{"formula": "CaAgScS3", "sg": "Cmcm", "case": "Ca on Ag's site", "xc": "ML-r2SCAN+rVV10 with HSE06 band edges", "remark": "further charges may be stable", "(0/-1) CTL above the VBM [eV]": 2.05}
{"formula": "ZnSnP2", "sg": "I-42d, no. 122", "case": "Mn_Sn center", "xc": "ML-HSE", "remark": "further charges may be stable", "(0/-1) CTL above the VBM [eV]": 0.31}
{"formula": "Cu6TaNbSe8", "sg": "F-43m, no. 216", "case": "Co_Nb center", "xc": "ML-HSE", "remark": "further charges may be stable", "(0/-1) CTL above the VBM [eV]": 0.67}
{"formula": "Ba6Ga10Al2O23(O2)", "sg": "P1, no. 1", "case": "V_O center", "xc": "ML-r2SCAN with HSE06 band edges", "remark": "further charges may be stable", "(0/-1) CTL above the VBM [eV]": 4.03}
{"formula": "BVO4", "sg": "I41/amd", "case": "V on B's site", "xc": "ML-DD-RSH-CAM", "remark": "further charges may be stable", "(0/-1) CTL above the VBM [eV]": 3.01}
{"formula": "Mg16GeC7", "sg": "Fm-3m, no. 225", "case": "Zr_C center", "xc": "ML-HSE", "remark": "further charges may be stable", "(0/-1) CTL above the VBM [eV]": 0.90}
{"formula": "BaZn2As2", "sg": "Pnma, no. 62", "case": "V_Ba center", "xc": "ML-r2SCAN with HSE06 band edges", "remark": "further charges may be stable", "(0/-1) CTL above the VBM [eV]": 0.02}
{"formula": "GeSi2O6", "sg": "C2/c, no. 15", "case": "W_Si center", "xc": "ML-r2SCAN with HSE06 band edges", "remark": "further charges may be stable", "(0/-1) CTL above the VBM [eV]": 5.62}
{"formula": "C8H3B2Br4MnO3", "sg": "P-1, no. 2", "case": "V_Mn center", "xc": "ML-HSE", "remark": "further charges may be stable", "(0/-1) CTL above the VBM [eV]": 1.90}
{"formula": "BaGeO3", "sg": "P212121, no. 19", "case": "Te_Ge center", "xc": "ML-HSE", "remark": "further charges may be stable", "(0/-1) CTL above the VBM [eV]": 4.41}
{"formula": "Ca2Cu4TeS3", "sg": "I41/amd", "case": "Cu on Ca's site", "xc": "ML-HSE", "remark": "further charges may be stable", "(0/-1) CTL above the VBM [eV]": 0.00}
{"formula": "Li4WO5", "sg": "P-1, no. 2", "case": "substitutional vanadium on the tungsten site", "xc": "ML-HSE", "remark": "further charges may be stable", "(0/-1) CTL above the VBM [eV]": 1.49}
{"formula": "Sr3La2UAs6", "sg": "C2/m, no. 12", "case": "Nb_U center", "xc": "ML-HSE", "remark": "further charges may be stable", "(0/-1) CTL above the VBM [eV]": 0.62}
{"formula": "ScVO4", "sg": "Cmcm, no. 63", "case": "N_O center", "xc": "ML-HSE", "remark": "further charges may be stable", "(0/-1) CTL above the VBM [eV]": 2.20}
{"formula": "Ba8Ti2TeS11", "sg": "P1", "case": "Ba on S's site", "xc": "ML-r2SCAN with HSE06 band edges", "remark": "further charges may be stable", "(0/-1) CTL above the VBM [eV]": 2.38}
{"formula": "BaY2Si2O7F2", "sg": "P-1, no. 2", "case": "K_Ba center", "xc": "ML-HSE", "remark": "further charges may be stable", "(0/-1) CTL above the VBM [eV]": 0.69}
{"formula": "PbZn26S27", "sg": "F-43m, no. 216", "case": "N_S center", "xc": "ML-HSE", "remark": "further charges may be stable", "(0/-1) CTL above the VBM [eV]": 0.13}
{"formula": "SrAuScSe3", "sg": "Cmcm, no. 63", "case": "Mg_Sc center", "xc": "ML-r2SCAN with HSE06 band edges", "remark": "further charges may be stable", "(0/-1) CTL above the VBM [eV]": 0.02}
{"formula": "BeGeAsP", "sg": "I212121", "case": "As vacancy", "xc": "ML-r2SCAN with HSE06 band edges", "remark": "further charges may be stable", "(0/-1) CTL above the VBM [eV]": 0.81}
{"formula": "Mg2PN3", "sg": "Cmc21", "case": "Li on Mg's site", "xc": "ML-HSE", "remark": "further charges may be stable", "(0/-1) CTL above the VBM [eV]": 0.43}
{"formula": "NaAl5P4Te2", "sg": "I-4m2, no. 119", "case": "Li_Al center", "xc": "ML-DD-RSH-CAM", "remark": "further charges may be stable", "(0/-1) CTL above the VBM [eV]": 0.22}
{"formula": "Si2Se3S", "sg": "Cm, no. 8", "case": "P_Si center", "xc": "ML-r2SCAN+rVV10 with HSE06 band edges", "remark": "further charges may be stable", "(0/-1) CTL above the VBM [eV]": 1.86}
{"formula": "SrPTe3", "sg": "P21/c, no. 14", "case": "Ca_P center", "xc": "ML-HSE", "remark": "further charges may be stable", "(0/-1) CTL above the VBM [eV]": 0.46}
{"formula": "Hf6SiGe2N12", "sg": "P-3m1, no. 164", "case": "Al_N center", "xc": "ML-r2SCAN with HSE06 band edges", "remark": "further charges may be stable", "(0/-1) CTL above the VBM [eV]": 2.10}
{"formula": "CdAlAsSe", "sg": "R3m, no. 160", "case": "C_As center", "xc": "ML-DD-RSH-CAM", "remark": "further charges may be stable", "(0/-1) CTL above the VBM [eV]": 0.07}
{"formula": "CuCo4GaS8", "sg": "F-43m", "case": "Ga vacancy", "xc": "ML-r2SCAN with HSE06 band edges", "remark": "further charges may be stable", "(0/-1) CTL above the VBM [eV]": 0.63}
{"formula": "LuNbO4", "sg": "C2/c", "case": "interstitial H", "xc": "ML-DD-RSH-CAM", "remark": "further charges may be stable", "(0/-1) CTL above the VBM [eV]": 5.10}
{"formula": "Cu2GaBS4", "sg": "I-4, no. 82", "case": "Ni_Cu center", "xc": "ML-DD-RSH-CAM", "remark": "further charges may be stable", "(0/-1) CTL above the VBM [eV]": 3.25}
{"formula": "Sr2Bi2O7", "sg": "Imma", "case": "Fe on Bi's site", "xc": "ML-r2SCAN with HSE06 band edges", "remark": "further charges may be stable", "(0/-1) CTL above the VBM [eV]": 1.56}
{"formula": "ScTaO4", "sg": "P2/c, no. 13", "case": "Cr_Sc center", "xc": "ML-HSE", "remark": "further charges may be stable", "(0/-1) CTL above the VBM [eV]": 4.62}
{"formula": "Ca3In2O6", "sg": "Pbam", "case": "In vacancy", "xc": "ML-DD-RSH-CAM", "remark": "further charges may be stable", "(0/-1) CTL above the VBM [eV]": 2.22}
{"formula": "Ba2HfO4", "sg": "I4/mmm, no. 139", "case": "Nb_Hf center", "xc": "ML-HSE", "remark": "further charges may be stable", "(0/-1) CTL above the VBM [eV]": 4.45}